Estimates, from a fitted model

Each compound, then its ML-estimated band gap energy [eV]
Ga₁.₂Cu₀.₉₂Se₂.₀₈ | 1.6
In₁.₇₉Ga₀.₂₁CuS₃.₅ | 1.6
CsHo0.75Dy0.25ZnTe3 | 1.7
WS₁.₃₄Se₀.₆₆ | 1.9
MnO₀.₁Te₁.₉ | 0.71
Cu1 I1 Se1 Sr1 | 2.6
O14 Tm1 V5 | 2.3
CdSe₀.₅₈S₀.₄₂ | 1.9
Ce1 Cs1 Se4 | 1.6
As1 Cd1 Li1 | 0.60
Sr₀.₉₄Ca₀.₀₆HCl | 4.7
Ba6SiGa2Se11 | 2.4
PdC6N8H10Br2Cl2 (P21/c) | 3.1
Lu₀.₉₂Eu₀.₀₈VO₄ | 3.8
Ca6.95V0.05H12Cl2 | 3.2
LiNb₀.₀₉Ta₀.₉₁O₃ (R3c, No. 161) | 4.3